Surrogate-model predictions

| Crystal | Symmetry | Case | Method | Result |
|---|---|---|---|---|
| β-Ga2O3 | - | Zr-on-Ga substitution paired with Mo at a site normally held by Ga at nearest-neighbour distance | ML-estimated HSE06 | stabilization energy of the pair in Mo_Ga(0) + Zr_Ga(+1) → Mo_Ga–Zr_Ga(+1) 0.08 eV |
| monoclinic HfO2 | P21/c | complex of substitutional magnesium on the hafnium sublattice and a Mn_i interstitial | ML-HSE06 | energy released by the reaction Mg_Hf(-2) + Mn_i(+3) → Mg_Hf–Mn_i(+1) 2.66 eV |
| monoclinic ZrO2 | - | Re_Zr substitutional defect directly beside one Cl atom in place of a host O atom | estimated HSE06 | binding energy (positive if they attract) (Cl_O(+1) + Re_Zr(-1) → Cl_O–Re_Zr(0)) 0.87 eV |
| wurtzite GaN | - | hafnium on the gallium site next to a copper interstitial | ML-estimated HSE06 | neutral complex dissociation energy 1.18 eV |
| rutile SnO2 | P42/mnm | complex of substitutional Cd on the Sn sublattice and Fe replacing a Sn atom | ML-predicted HSE06 | energy gain upon Cd_Sn(-2) + Fe_Sn(0) → Cd_Sn–Fe_Sn(-2) 0.21 eV |
| β-Si3N4 | - | Hf_Si-La_Si complex | estimated HSE06 | binding energy at E_F = mid-gap 0.2 eV |
| HfZrO4 | Pc | complex of As at a Zr site and Sr replacing a Hf atom, an ordered alloy | ML-estimated HSE06 | pair binding energy at total charge -1 0.87 eV |
| θ-Al2O3 | C2/m | interstitial C atom paired with substitutional In on the Al site at nearest-neighbour distance | ML-HSE06 | binding energy when E_F lies at the conduction band's bottom 0.47 eV |
| 4H-SiC | P63mc | single Ni interstitial and the F_i defect side by side | estimated HSE06 | binding energy (positive if they attract) (between neutral defects) 2.12 eV |
| wurtzite AlN | - | Ni_i defect and one N atom in an interstitial position side by side | ML-HSE06 | binding energy of the complex formed via N_i(+1) + Ni_i(+2) → N_i–Ni_i(+3) -0.93 eV |
| zinc-blende GaP | - | Al_Ga-Cl_i complex | ML-predicted HSE06 | binding energy (positive if they attract) (Al_Ga(0) + Cl_i(+1) → Al_Ga–Cl_i(+1)) 0.3 eV |
| bulk hexagonal BN | - | gallium on the boron site paired with lithium substituting for boron | ML-estimated HSE06 | binding energy of the pair in charge state 0 1.07 eV |
| C | Fd-3m | first-neighbour pair formed by interstitial C and the O_C substitutional defect | ML-estimated HSE06 | binding energy of the pair in charge state -2 4.83 eV |
| zinc-blende GaAs | - | complex of zinc in place of one gallium atom and a gallium interstitial | ML-estimated HSE06 | pair binding energy at total charge 0 0.58 eV |
| anatase TiO2 | I41/amd | aluminum replacing a titanium atom next to scandium on the titanium site | ML-predicted HSE06 | pair binding energy (Al_Ti(0) + Sc_Ti(0) → Al_Ti–Sc_Ti(0)) 0.69 eV |
| zinc-blende BAs | - | Be at a B site next to substitutional Sc on the B sublattice | ML-HSE06 | equilibrium binding energy at the valence band's top 0.27 eV |
| alpha-quartz SiO2 | P3221 | Hf on the Si site next to Se substituting for O | estimated HSE06 | complex binding energy with E_F at the valence band's top 2.37 eV |
| zinc-blende CdTe | - | Br_Te-O_i complex | ML-predicted HSE06 | equilibrium binding energy at the valence band's top 0.23 eV |
| 2H-MoS2 | - | Sn substituting for Mo immediately neighbouring a single In atom replacing Mo | ML-estimated HSE06 | energy lowering upon pairing, In_Mo(-1) + Sn_Mo(-1) → In_Mo–Sn_Mo(-2) -0.12 eV |
| wurtzite BeO | - | complex of a B_Be substitution and a La atom occupying a Be site | ML-estimated HSE06 | binding energy (Fermi level at the conduction band's bottom) 1.6 eV |
| tetragonal GeO2 | - | C on O's site next to Si on Ge's site | estimated HSE06 | binding energy (positive if they attract) (C_O(-2) + Si_Ge(0) → C_O–Si_Ge(-2)) -0.15 eV |
| hexagonal La2O3 | - | F at an interstitial site paired with an interstitial Na atom at nearest-neighbour distance | surrogate HSE06 | binding energy (positive if they attract) (Fermi level at the conduction band's bottom) 0.23 eV |
| zinc-blende GaSb | F-43m | Ga vacancy directly beside Ba occupying one Ga site | estimated HSE06 | binding energy associated with Ba_Ga(-1) + v_Ga(-2) → Ba_Ga–v_Ga(-3) 0.21 eV |
| wurtzite ZnO | P63mc | Ag_Zn-Lu_Zn complex | estimated HSE06 | binding energy (positive if they attract) (Ag_Zn(0) + Lu_Zn(+1) → Ag_Zn–Lu_Zn(+1)) 0.15 eV |
| hafnon, HfSiO4 | - | complex of lanthanum in place of one silicon atom and zinc replacing a hafnium atom | estimated HSE06 | binding energy associated with La_Si(-1) + Zn_Hf(-2) → La_Si–Zn_Hf(-3) -0.18 eV |
| CuAu-I ordered InGaAs2 | - | 1NN complex of an extra F atom between lattice sites with the Zn_In substitutional defect, an ordered alloy | estimated HSE06 | binding energy for Zn_In(-1) + F_i(+1) → Zn_In–F_i(0) 0.48 eV |
| cuprite Cu2O | - | single Co interstitial next to the Li_Cu substitutional defect | surrogate HSE06 | complex binding energy, Li_Cu(0) + Co_i(-1) → Li_Cu–Co_i(-1) 0.21 eV |
| sinoite (Si2N2O) | - | La_Si-Se_N pair | ML-predicted HSE06 | reaction energy gain for La_Si(-1) + Se_N(-1) → La_Si–Se_N(-2) -0.13 eV |
| crystalline InGaZnO4, with Ga and Zn ordered in rows | - | Sn at a site normally held by Zn next to Ta on the Ga sublattice | estimated HSE06 | pair binding energy (Sn_Zn(+1) + Ta_Ga(+2) → Sn_Zn–Ta_Ga(+3)) -0.63 eV |
| cubic Y2O3 | Ia-3 | nearest-neighbour configuration of Zr on the Y sublattice and an extra Fe atom between lattice sites | ML-predicted HSE06 | binding energy for all-neutral constituents 0.41 eV |
| diamond cubic silicon | No. 227 | pair made of a substitutional P impurity and vanadium at an interstitial site | ML-predicted hybrid DFT (HSE06) | binding energy (positive if they attract) (P_Si(+1) + vanadium_i(0) + e⁻ → P_Si–vanadium_i(0)) 0.51 eV |
| diamond-cubic Ge | Fd-3m | Cr_i defect immediately neighbouring the N interstitial | ML-predicted HSE06 | binding energy (positive if they attract) (Fermi level at the valence band's top) 1.21 eV |